formula & symmetry & method & remark & minimum lattice thermal conductivity [W/(m K)] \\
\hline
Be₇BaSi₂N₈ & No. 145 & ML-DFT (r2SCAN) & - & 2.88 \\
Mn₂GeS₃ & No. 91 & ML-DFT (r2SCAN) & - & 0.714 \\
ordered Ba₀.₅Ca₀.₅InSe₂ & No. 10 & ML-r2SCAN+rVV10 & - & 0.485 \\
Zn₁₅Cu₂Zr₂ & No. 166 & ML-DFT (r2SCAN) & probably metallic, and in good metals electrons carry most of the heat & 1.03 \\
CoPd₃Ba & No. 129 & ML-DFT (r2SCAN) & probably metallic, and in good metals electrons carry most of the heat & 0.571 \\
Ni₄LaSrSi₂ & No. 187 & ML-DFT (r2SCAN) & probably metallic, and in good metals electrons carry most of the heat & 0.818 \\
YbAuTe₄ & No. 10 & ML-r2SCAN+rVV10 & probably metallic, and in good metals electrons carry most of the heat & 0.329 \\
Ga₉Mg₂Pt₃ & No. 71 & ML-DFT (r2SCAN) & probably metallic, and in good metals electrons carry most of the heat & 0.704 \\
Zn₅LaPd₄ & No. 123 & ML-DFT (r2SCAN) & probably metallic, and in good metals electrons carry most of the heat & 0.670 \\
Ta4PdNiC2 & P-6m2 & ML-DFT (r2SCAN) & probably metallic, and in good metals electrons carry most of the heat & 1.01 \\
Zn₂FeNb & No. 123 & ML-DFT (r2SCAN) & probably metallic, and in good metals electrons carry most of the heat & 1.00 \\
Ba3Mg2Zn4Si3IrPt4 & P-3m1 & ML-DFT (r2SCAN) & probably metallic, and in good metals electrons carry most of the heat & 0.561 \\
NiCrN & No. 62 & ML-DFT (r2SCAN) & probably metallic, and in good metals electrons carry most of the heat & 1.85 \\
Zn₃Ca₃Ba₂Ge₄ & No. 189 & ML-DFT (r2SCAN) & probably metallic, and in good metals electrons carry most of the heat & 0.596 \\
PtIrNb₆ & No. 200 & ML-DFT (r2SCAN) & probably metallic, and in good metals electrons carry most of the heat & 0.97 \\
Sc₄ZnBaO₈ & No. 162 & ML-DFT (r2SCAN) & - & 1.55 \\
ScGe4Sb3Te3 & Pmmn & ML-r2SCAN+rVV10 & - & 0.491 \\
YCuBaTe₂O & No. 63 & ML-r2SCAN+rVV10 & - & 0.562 \\
BaO₂H₂ & No. 8 & ML-DFT (r2SCAN) & - & 0.773 \\
Hf₂Pd₄AuY & No. 186 & ML-DFT (r2SCAN) & probably metallic, and in good metals electrons carry most of the heat & 0.636 \\
In₄Ag₃Al & No. 123 & ML-DFT (r2SCAN) & probably metallic, and in good metals electrons carry most of the heat & 0.417 \\
AgGeAs & No. 5 & ML-DFT (r2SCAN) & - & 0.533 \\
La4PtCu & Cmmm & ML-DFT (r2SCAN) & probably metallic, and in good metals electrons carry most of the heat & 0.349 \\
Zn₂LaInGe₂ & No. 164 & ML-DFT (r2SCAN) & probably metallic, and in good metals electrons carry most of the heat & 0.602 \\